Estimated by a model fitted to DFT

Task: estimate the ML-estimated HSE06 result for the Cd_Hf–Y_Hf center in ferroelectric orthorhombic hafnium oxide.
Answer: Eb (Cd_Hf^-2 + Y_Hf^-1 -> (Cd_Hf-Y_Hf)^-3, energy released on pairing) -0.25 eV

Task: estimate the estimated HSE06 result for the N_O–Na_i center in β-gallium oxide.
Answer: Eb (N_O^0 + Na_i^+1 -> (N_O-Na_i)^+1, energy released on pairing) -0.02 eV